Ga3Cu2NiSc3 in P-62m by ML-r²SCAN => ΔEf -0.6 eV atom⁻¹